Estimates for ideal, clean interfaces

| crystal | method | remark | work of separation [J m-2] |
|---|---|---|---|
| cubic V3Si(110) deposited on cubic LaAlO3(110) | surrogate r2SCAN+rVV10 | this method failed a lab check: work of separation | 2.43 |
| I4/mcm Mo5Si3(101) on Pnnm CrB4(001) | surrogate r2SCAN+rVV10 | - | 4.61 |
| tetragonal BaTiO3(110) deposited on rhombohedral NaInS2(10-14) | surrogate r2SCAN+rVV10 | - | 0.66 |
| cubic SrMg(100) deposited on B2 ErMg(100) | surrogate r2SCAN+rVV10 | - | 1.66 |